Approximate values: calculated results with some random noise added.

Applied to a film of rhombohedral GeSb₂Te₄(0001) on cubic PrN(100) (remark: 4f levels left out), approximate r2SCAN+rVV10 with HSE06 band edges gives the valence band offset (GeSb₂Te₄ relative to PrN) as -0.07 eV.
The predicted valence band offset (AgAlO₂ relative to ScAlN₂) for P63/mmc AgAlO2(11-20) on Pmc21 ScAlN2(100) [wurtzite (11-20)], using approximate r2SCAN+rVV10 with HSE06 band edges, is about -0.1 eV.
Density functional theory with approximate r2SCAN+rVV10 with HSE06 band edges puts the valence band offset (SrBi₂O₄ relative to ZrSiO₄) for C2/m SrBi2O4(100) on I41/amd ZrSiO4(100) at 1.29 eV.
Turning to Fm-3m CaF2(111) on Pnma YF3(101), the approximate r2SCAN+rVV10 with HSE06 band edges valence band offset (CaF₂ relative to YF₃) amounts to about 0.3 eV.
The approximate r2SCAN+rVV10 with HSE06 band edges prediction for the valence band offset (BiGaO₃ relative to SiSe₂) of a film of pyroxene-type BiGaO₃(001) on orthorhombic SiSe₂(100) is about -0.41 eV.
System: R-3m Sb2Te3(0001) on P42/mnm SnO2(101); functional: approximate r2SCAN+rVV10 with HSE06 band edges; valence band offset (Sb₂Te₃ relative to SnO₂): 2.6 eV.
Question: For a film of perovskite LaRhO₃(100) on rhombohedral BiFeO₃(112̄0), what is the valence band offset (LaRhO₃ relative to BiFeO₃) in approximate r2SCAN+rVV10 with HSE06 band edges? Answer: about 0.45 eV.
The approximate r2SCAN+rVV10 with HSE06 band edges prediction for the valence band offset (GaN relative to GdVO₄) of P63mc GaN(10-10) on I41/amd GdVO4(110) (remark: 4f levels left out) is 1.26 eV.
